Surrogate-model predictions

[surrogate HSE06] 4H-silicon carbide, Nᵢ–Bi_Si center: binding energy (positive if bound) for Bi_Si¹⁻ + Nᵢ¹⁻ -> (Bi_Si–Nᵢ)²⁻ = -0.01 eV